# Output of a DFT surrogate for known or invented materials

When the KTaxNb1−xO3 (x = 0.75)–PbZrxGe1−xO3 (x = 0.25) heterointerface grown on NaTa0.25Nb0.75O3(001) is calculated with an ML model of a dielectric-dependent hybrid with spin–orbit coupling (remark: this method failed a lab check), the conduction band discontinuity ΔEc (positive if higher in PbZr0.25Ge0.75O3) is 0.61 eV.